Read every value below as a machine-learned estimate of what the stated method would give, not as a calculation or measurement. Some random noise has been added.

We report the estimated HSE total binding energy (energy released on assembling the neutral cluster from isolated neutral defects) for the vacancy-centred N3SbV cluster in silicon as 9.5 eV.
In this work, the dopant segregation energy (positive if the dopant prefers the semiconductor interior to every interface site) for an interstitial Nb atom at the SiGe(110) face beneath a layer of Cd (remark: an idealized interface) at the estimated r²SCAN level is -0.9 eV.
Going by estimated r²SCAN, the interface segregation energy (referenced to the dopant inside the semiconductor, negative if the best interface site attracts it) for an extra Ru atom between lattice sites at an interface site in the TiN/Si(110) stack (remark: an idealized interface) should be -3.2 eV.
We report the estimated HSE association energy (positive = bound) for neutral pair from neutral constituents for Liᵢ–Cl_S in zinc-blende ZnS as 1.0 eV.
